1. HfMgN4Al2 [P4/mmm]: ML-r2SCAN rigidity modulus 164 GPa
2. Al3Si10P3 [Pmm2]: ML-r2SCAN+rVV10 rigidity modulus 59 GPa
3. Re3P7 [Im-3m]: ML-r2SCAN rigidity modulus 130 GPa
4. Y2Be3Co3Si4H2C2 [P4/mmm]: ML-r2SCAN rigidity modulus 104 GPa
5. Pt8Zn6Te [P4/mmm]: ML-r2SCAN rigidity modulus 59 GPa
6. Sc2Pd intermetallic [Pnma]: ML-r2SCAN rigidity modulus 25.2 GPa
7. Ba3SrPt2 intermetallic [C2/m]: ML-r2SCAN+rVV10 rigidity modulus 8.0 GPa
8. Nb2BeGa intermetallic [Cmmm]: ML-r2SCAN rigidity modulus 80 GPa
9. C12H20S6 [Pa-3]: ML-r2SCAN+rVV10 rigidity modulus 5.5 GPa
10. Ni8SbH7Ir3 [P-6m2]: ML-r2SCAN rigidity modulus 66 GPa
11. Rb2PaSi3O9 [P63/m]: ML-r2SCAN rigidity modulus 30.1 GPa
12. PbBa2 intermetallic [I4/mcm]: ML-PBEsol rigidity modulus 12.6 GPa
13. W2O3(PO4)2 [R-3m]: ML-r2SCAN+U rigidity modulus 54 GPa
14. Ca2Ti7V7B4N11 [Immm]: ML-r2SCAN rigidity modulus 156 GPa
15. Ti6AlIn intermetallic [Pm-3]: ML-r2SCAN rigidity modulus 61 GPa
16. MgCN2 [R-3m]: ML-r2SCAN+rVV10 rigidity modulus 32.3 GPa